Approximate values from a learned model.

Formula & Space group & Theory & Remark & Result \\
\hline
TiZn$_3$Ga$_3$ & R$\bar{3}$m, rhombohedral & ML-r2SCAN & - & plasma frequency 4.89 eV \\
CrSb(10$\bar{1}$0) (P6$_3$/mmc) on BaSrTi$_2$O$_6$(100) (I4mm) [perovskite (110)] & - & ML-r2SCAN+rVV10 with HSE06 band edges & this method failed a lab check & Φ$_{Bn}$ 0.11 eV \\